Values estimated by a neural network for possibly hypothetical materials (not calculations):

ML-r2SCAN+rVV10 run on amorphous Fe90Al10 oxide (remark: a learned potential made the glass) finished: Young's modulus = 108 GPa